Estimated by a model fitted to DFT

Formula, Theory, Remark, Ideal work of separation [J/m^2]
InGaAs2(100) (P-4m2) [zincblende (110)] grown on iron diarsenide (101) (Pnnm), surrogate r2SCAN+rVV10, -, 1.3
titanium digermanide (111) (Fddd) grown on Ru2Si(100) (Pnma), surrogate r2SCAN+rVV10, -, 3.85
dicobalt boride (101) (I4/mcm) grown on tungsten mononitride (0001) (P-6m2), surrogate r2SCAN+rVV10, -, 5.93
niobium-tin(100) (Pm-3n) grown on NdGa2(0001) (P6/mmm), surrogate r2SCAN+rVV10, -, 3.06
Ba2BiSbO6(01-12) (R-3) grown on copper aluminum ditelluride (001) (I-42d), surrogate r2SCAN+rVV10, -, 0.85
thorium monotelluride (100) (Pm-3m) grown on cadmium tin phosphide (100) (I-42d), surrogate r2SCAN+rVV10, this method failed a lab check: work of separation, 2.79
zinc telluride (110) (F-43m) grown on Cu2HgGeS4(110) (I-42m), surrogate r2SCAN+rVV10, -, 0.61
Co2FeAl(100) (Fm-3m) grown on molybdenum monoboride (001) (I4_1/amd), surrogate r2SCAN+rVV10, -, 4.88